Values estimated by a neural network for materials that may not exist

Formula  Symmetry  Functional  r2SCAN band gap with spin-orbit coupling [eV]
Si4H4Cl6Ga2N2  P21/c  ML-r²SCAN + spin-orbit coupling  3.74
Rb2NaRh3F12  R-3m  ML-r²SCAN + spin-orbit coupling  1.48